Estimated by a model fitted to DFT

ML-predicted r²SCAN+rVV10 gives lanthanum(111)/hafnium oxide (210) (polar orthorhombic hafnia structure) (remark: this method failed a lab check: a work of adhesion's change between two substrates) a work of separation (WoS) of 1.83 J/m2.

ML-predicted r²SCAN+rVV10 gives a film of Sr₂Ru₃O₁₀(101̄) on monoclinic alumina(100) (remark: this method failed a lab check: work of separation) a work of interfacial separation of 0.89 J/m2.

ML-predicted r²SCAN+rVV10 predicts that a film of Zr₃Ge(100) on trimolybdenum silicide (100) has a work of interfacial separation of 4.07 J/m2.

ML-predicted r²SCAN+rVV10 gives a film of FeCo(110) on NaTmS₂(101̄4) (remark: this method failed a lab check: work of separation) a work of interfacial separation of 1.72 J/m2.

ML-predicted r²SCAN+rVV10 gives a film of BaNb₇O₉(001) on silver(110) a work of interfacial separation of 1.06 J/m2.

ML-predicted r²SCAN+rVV10 gives a film of triiron aluminide (100) on wurtzite copper(I) iodide (101̄0) (remark: this method failed a lab check: work of separation) a work of interfacial separation of 1.91 J/m2.

ML-predicted r²SCAN+rVV10 gives a film of calcium oxide (100) on thorium dioxide (111) a work of interfacial separation of 0.87 J/m2.

ML-predicted r²SCAN+rVV10 gives a film of LiGa(100) on aluminum(100) a work of interfacial separation of 1.49 J/m2.

ML-predicted r²SCAN+rVV10 gives a film of rhombohedral alumina(0001) on trigonal germanium dioxide (101̄1) a work of interfacial separation of 1.64 J/m2.

ML-predicted r²SCAN+rVV10 gives Cmcm NaAlF4(010) on P4/nmm BiOF(001) a work of interfacial separation of 0.39 J/m2.

ML-predicted r²SCAN+rVV10 predicts that Co(0001) on MgF2(101) (rutile structure) (remark: this method failed a lab check: a work of adhesion's change between two substrates) has a work of separation (WoS) of 0.56 J/m2.

ML-predicted r²SCAN+rVV10 predicts that a film of ScPt(110) on ScRh₃(110) has a work of interfacial separation of 3.76 J/m2.

ML-predicted r²SCAN+rVV10 gives a film of LaPd₃(100) on pentavanadium trisilicide (100) a work of interfacial separation of 4.17 J/m2.

ML-predicted r²SCAN+rVV10 gives cobalt aluminide (110)/dimolybdenum nitride (101) (anti-anatase type) (remark: this method has passed no lab check, and failed one on pairs that react) a work of separation (WoS) of 3.48 J/m2.

ML-predicted r²SCAN+rVV10 predicts that a film of SrN₆(113) on rhombohedral germanium telluride (112̄0) has a work of interfacial separation of 0.29 J/m2.

ML-predicted r²SCAN+rVV10 predicts that a film of Pd₃Sn(100) on YPd₃(100) has a work of interfacial separation of 4.15 J/m2.